Estimates from a network trained on simulations for materials that may not exist (not simulated directly):

When BaLaRh5As2 (P4/mmm) is calculated with ML-r²SCAN, the volume-specific absorption cross-section σ<sub>abs</sub>/V of a small sphere in H₂O (400–700 nm) is 20.0 μm²/μm³.

When La<sub>2</sub>MgAg<sub>3</sub>Sb<sub>4</sub> (P-4m2) is calculated with ML-r2SCAN+rVV10, the volume-specific absorption cross-section σ<sub>abs</sub>/V of a small sphere in H₂O (400–700 nm) is 12.3 μm²/μm³.

We ran ML-r²SCAN on ZrPtNiZn (F-43m) and found that its volume-specific absorption cross-section σ<sub>abs</sub>/V of a small sphere in H₂O (400–700 nm) is 15.1 μm²/μm³.

When MgAg3Al3 (P21/m) is calculated with ML-r²SCAN, the volume-specific absorption cross-section σ<sub>abs</sub>/V of a small sphere in H₂O (400–700 nm) is 9.3 μm²/μm³.